# A fitted model's guesses (not calculations)

| formula | symmetry | method | mh* [m_e] |
|---|---|---|---|
| ordered La3Hf0.5Ti0.5Fe5O14 | #35 | ML-DFT-r2SCAN | 2.36 |
| W2CrFeO8 | #13 | ML-r2SCAN+U | 11.6 |